Output of a DFT surrogate (not calculations):

ScMo3O7(OH) [P6_3mc]
functional: ML-r2SCAN+U, with HSE06's ε∞
static dielectric constant: 13.3

AgPdNp2Cr2O12 [P2_1/c]
functional: ML-r²SCAN
shear modulus: 39.6 GPa

InP/InxAl1−xAs (x = 0.25) interface grown on In0.875Ga0.125As(001)
functional: ML-HSE06+SOC
remark: this method failed a lab check
hole barrier from the first layer into the second: -0.13 eV

a-Ga34.2Ti7.5O42.6N15.8
functional: ML-r²SCAN
remark: a learned potential made the glass
formation energy: -1.93 eV/atom

InxAl1−xP (x = 0.5625)/GaAs interface grown on GaAs0.5P0.5(001)
functional: ML-HSE06+SOC
remark: this method failed a lab check
hole barrier from the first layer into the second: -0.71 eV

PbPa2O6 [P-31m], interstitial Pa
functional: ML-r2SCAN with HSE06 band edges
remark: further charges may be stable
transition level above valence band (+1/0): 3.07 eV

SrNdGaO4 [Pna2_1]
functional: ML-r²SCAN
mean electron effective mass: 0.52 m_e

BiGaTeO6 [P312], P on Te's site
functional: ML-r2SCAN with HSE06 band edges
remark: further charges may be stable
transition level above valence band (0/-1): 0.38 eV

LaGe6N8 [Imm2]
functional: ML-r²SCAN
electronic permittivity: 5.57

SrZn11Ga [P-6m2]
functional: ML-r2SCAN+rVV10
bulk modulus: 79 GPa

amorphous aluminum tin indium oxide (Al0.49Sn0.31In0.2O1.655)
functional: ML-r²SCAN
remark: a learned potential made the glass
static dielectric constant: 12.1

TlGe2SbSe4 [R-3m], (0001) surface
functional: ML-r2SCAN+rVV10
surface energy: 0.24 J/m2